{"compound": "LiPtCd6", "space_group": "P4/mmm", "system": "(201) surface", "method": "ML-r²SCAN", "work function [eV]": 3.98}
{"compound": "C2H8N4O4S2", "space_group": "P-1", "system": "Te on S's site, in the growth that favours it most", "method": "ML-r²SCAN with HSE06 band edges", "remark": "further charges may be stable", "formation energy with Fermi level in mid gap [eV]": 1.21}
{"compound": "AlZr4Mn3", "space_group": "P63/mmc", "system": "(10-12) surface", "method": "ML-r²SCAN+rVV10", "surface energy [J/m²]": 2.01}
{"compound": "scheelite-type HfGeO4(112) covered by tetragonal MgSiAs2(110)", "method": "ML-r²SCAN+rVV10", "remark": "this method failed a lab check", "work of separation [J/m²]": 1.72}
{"compound": "Pt3P", "space_group": "C2/m", "system": "Pt–P antisite pair, charge: 0", "method": "ML-r²SCAN", "energy to exchange two nearby atoms [eV]": 2.42}
{"compound": "Zn(10-10)/single-layer MoS2 junction", "method": "ML-r²SCAN+rVV10", "unrelaxed work of separation [J/m²]": 0.43}
{"compound": "ZnY3O2", "space_group": "P63/mmc", "system": "neutral O vacancy, O-rich", "method": "ML-r²SCAN", "formation energy [eV]": 6.33}
{"compound": "melt-quenched amorphous Hf24.2Al16.8O29.5N29.5", "method": "ML-r²SCAN", "remark": "a learned potential made the glass", "static dielectric constant": 18.6}
{"compound": "melt-quenched amorphous gallium-silicon-selenium (13 at.% Ga, 24 at.% Si and 63 at.% Se)", "method": "an ML model of a learned potential", "density [g/cm³]": 3.53}
{"compound": "NiB/6H-SiC(0001) metal-semiconductor junction", "method": "ML-r²SCAN with HSE06 band edges", "remark": "this method failed a lab check", "electron barrier [eV]": 1.47}
{"compound": "amorphous Si47Te48Se5", "method": "ML-r²SCAN with HSE06's shift", "remark": "a learned potential made the glass; this method failed a lab check", "predicted Tauc gap [eV]": 1.24}
{"compound": "Pt3Sn(111) on a tetragonal zirconia-structured ZrO2(001) substrate", "method": "ML-r²SCAN+rVV10 with HSE06 band edges", "electron barrier [eV]": 1.57}
{"compound": "amorphous La65Si26Ti9 oxide", "method": "ML-r²SCAN", "remark": "a learned potential made the glass", "formation energy [eV/atom]": -3.47}
{"compound": "SrAs2O4", "space_group": "Pbcm", "method": "ML-r²SCAN", "electronic permittivity": 3.35}
{"compound": "KAgNiF6", "space_group": "F-43m", "method": "ML-PBEsol+U", "electronic permittivity": 6.65}
{"compound": "In0.625Ga0.375As/Al0.625Ga0.375As0.4375Sb0.5625 grown on In0.49Ga0.51As(001)", "method": "ML-HSE06 + spin-orbit coupling", "remark": "this method failed a lab check", "electron barrier from the first layer into the second [eV]": 1.09}
{"compound": "(101) Mg3Co3(AsO4)4 surface", "space_group": "P-1", "system": "from the bulk band edges", "method": "ML-HSE06", "ionization potential [eV]": 7.73}
{"compound": "amorphous aluminum-molybdenum-copper-zirconium (39 at.% Al, 26 at.% Mo, 22 at.% Cu and 13 at.% Zr)", "method": "ML-r²SCAN", "remark": "a learned potential made the glass", "formation energy [eV/atom]": -0.09}
{"compound": "ScSiTe3", "space_group": "C2/m", "system": "Sb(Te) defect, at the allowed chemical potentials that minimize its formation energy", "method": "ML-r²SCAN+rVV10 with HSE06 band edges", "remark": "further charges may be stable", "formation energy with Fermi level in mid gap [eV]": 1.43}
{"compound": "Tl impurity in Ni at T = 800 K", "method": "ML-r²SCAN", "free energy of segregation to grain boundaries [eV]": -0.96}
{"compound": "KAl4O2N3", "space_group": "P-4m2", "system": "Mg(Al) defect", "method": "ML-DD-RSH-CAM", "remark": "further charges may be stable", "transition level above valence band (0/-1) [eV]": 2.00}
{"compound": "HfRh3 on GaP(110)", "method": "ML-r²SCAN with HSE06 band edges", "remark": "this method failed a lab check", "electron barrier [eV]": 1.19}
{"compound": "Ba4Sr6Ca5In10P20", "space_group": "P-1", "system": "at 300 kelvin", "method": "ML-r²SCAN+rVV10", "isotopically pure lattice thermal conductivity [W/(m K)]": 1.44}
{"compound": "amorphous Pd63Ga37 oxide", "method": "ML-r²SCAN with HSE06's shift", "remark": "a learned potential made the glass; this method failed a lab check", "predicted Tauc gap [eV]": 3.26}